Estimates, from a fitted model

# ML-estimated coefficient of thermal expansion [10⁻⁶/K]; ML-estimated formation enthalpy [eV/atom]; ML-estimated melting temperature [K]; ML-estimated Young's modulus [gigapascals]
Y<sub>2.97</sub>Ca<sub>0.03</sub>GaO<sub>6</sub> is 10.3 -3.54 2310 180
V<sub>5</sub>SiO<sub>2</sub> is 10.0 -1.35 2116 280
PH<sub>3</sub>C<sub>5</sub>I<sub>2</sub> [Fmm2] is 27.6 0.16 536 13
ZnTeO4 is 7.3 -1.38 1333 190
K2V2FeO7 is 15.2 -2.28 1209 49
erbium niobate is 8.5 -3.46 2079 170
Fe2N0.6106O0.0254C0.204 is 15.6 -0.06 1299 200
Sb<sub>3</sub>Ge is 14.1 -0.01 701 58
GdKSiO<sub>4</sub> is 12.0 -3.30 1775 110
Ca<sub>6</sub>As is 23.7 -0.42 1049 26